Estimates for ideal, clean interfaces

When Pm-3m PbTiO3(100) on I-42m Cu2HgGeS4(001) is calculated with estimated r2SCAN+rVV10, the work of separation is 0.91 J/m².
We ran estimated r2SCAN+rVV10 on MgCu2-type YNi2(100) covered by tetragonal WSi2(001) and found that its work of separation is 3.99 J/m².
When monoclinic Sr2Ru3O10(100) covered by hexagonal PtSn(10-10) is calculated with estimated r2SCAN+rVV10, the work of separation is 1.6 J/m².
When P63/mmc Tc(10-10) on F-43m ScNiBi(110) is calculated with estimated r2SCAN+rVV10 (remark: this method failed a lab check: work of separation), the work of separation is 3.06 J/m².
We ran estimated r2SCAN+rVV10 on hexagonal BaAgSb(0001) covered by rhombohedral Al2O3(0001) and found that its work of separation is 1.25 J/m².
When cubic InSb(110) covered by hexagonal TiSe(10-10) is calculated with estimated r2SCAN+rVV10 (remark: this method failed a lab check: work of separation), the work of separation is 0.92 J/m².
We ran estimated r2SCAN+rVV10 on cubic LaZn(100) covered by orthorhombic Ir2Si(001) and found that its work of separation is 3.52 J/m².
When tetragonal Sr4P2O(101) covered by cubic RuAl(110) is calculated with estimated r2SCAN+rVV10 (remark: this method failed a lab check: work of separation), the work of separation is 1.58 J/m².
When P21/c MoO2(100) on P-3m1 PtSe2(0001) is calculated with estimated r2SCAN+rVV10, the work of separation is 0.48 J/m².
When tetragonal Mo3B2(100) covered by trigonal Sb2Te(0001) is calculated with estimated r2SCAN+rVV10, the work of separation is 2.42 J/m².
We ran estimated r2SCAN+rVV10 on Pm-3m TbZn(110) on I41md NbAs(001) and found that its work of separation is 3.38 J/m².
We ran estimated r2SCAN+rVV10 on cubic CdSe(110) covered by rhombohedral Y2C(0001) (remark: this method failed a lab check: work of separation) and found that its work of separation is 2.01 J/m².
When P63/mmc Ti(10-10) on P-3m1 CaMg2Bi2(10-11) is calculated with estimated r2SCAN+rVV10 (remark: this method failed a lab check: work of separation), the work of separation is 1.68 J/m².
We ran estimated r2SCAN+rVV10 on orthorhombic Sn2S3(001) covered by body-centered cubic W(111) (remark: this method failed a lab check: work of separation) and found that its work of separation is 2.86 J/m².
We ran estimated r2SCAN+rVV10 on CoAl(110) on top of PtCoO2(11−20) (delafossite type) (remark: this method has passed no lab check, and failed one on pairs that react) and found that its work of separation is 3.06 J/m².
When tetragonal K2PdCl4(201) covered by TiSi2(010) [Cmcm] is calculated with estimated r2SCAN+rVV10 (remark: this method failed a lab check: work of separation), the work of separation is 1.42 J/m².
We ran estimated r2SCAN+rVV10 on CuZn(110) on top of TiSi2(010) (C49 structure) (remark: this method has passed no lab check, and failed one on pairs that react) and found that its work of separation is 3.25 J/m².
We ran estimated r2SCAN+rVV10 on AgMg(110) on top of Si2N2O(110) (sinoite type) (remark: this method failed its lab check) and found that its work of separation is 1.9 J/m².
When hexagonal PtSn(10-10) covered by cubic SrTl(110) is calculated with estimated r2SCAN+rVV10, the work of separation is 1.91 J/m².
We ran estimated r2SCAN+rVV10 on cubic ZnTe(110) covered by orthorhombic NiSi(001) (remark: this method failed a lab check: work of separation) and found that its work of separation is 0.89 J/m².
When cubic YZn(100) covered by rutile-type IrO2(101) is calculated with estimated r2SCAN+rVV10, the work of separation is 6.03 J/m².
We ran estimated r2SCAN+rVV10 on scheelite-type SrZnF4(112) covered by antifluorite Rh2P(111) (remark: this method failed a lab check: work of separation) and found that its work of separation is 0.73 J/m².
We ran estimated r2SCAN+rVV10 on I-42d CuPN2(110) on P21/c Ba2TiO4(001) and found that its work of separation is 1.37 J/m².
We ran estimated r2SCAN+rVV10 on rhombohedral KLaO2(10-14) covered by tetragonal SrNb4O6(001) (remark: this method failed a lab check: work of separation) and found that its work of separation is 0.84 J/m².
We ran estimated r2SCAN+rVV10 on cubic CsH(100) covered by tetragonal ZnF2(101) and found that its work of separation is 0.52 J/m².
When rhombohedral Bi2Se3(0001) covered by cubic La(111) is calculated with estimated r2SCAN+rVV10 (remark: this method failed a lab check: work of separation), the work of separation is 2.08 J/m².
When hexagonal Cd(10-10) covered by hexagonal Hf(0001) is calculated with estimated r2SCAN+rVV10, the work of separation is 2.77 J/m².
When orthorhombic V2MoO8(010) covered by cubic FeRh(100) is calculated with estimated r2SCAN+rVV10 (remark: this method failed a lab check: work of separation), the work of separation is 3.68 J/m².
When tetragonal InGaP2(100) [zincblende (110)] covered by cubic spinel ZnAl2S4(110) is calculated with estimated r2SCAN+rVV10, the work of separation is 0.66 J/m².
When cubic YIr2(110) covered by L12 NbRh3(110) is calculated with estimated r2SCAN+rVV10, the work of separation is 5.39 J/m².
When hexagonal CdSe(10-10) covered by hexagonal TiB2(10-12) is calculated with estimated r2SCAN+rVV10 (remark: this method failed a lab check: work of separation), the work of separation is 1.81 J/m².
When rhombohedral LaCuO2(01-12) covered by cubic PbS(100) is calculated with estimated r2SCAN+rVV10, the work of separation is 0.61 J/m².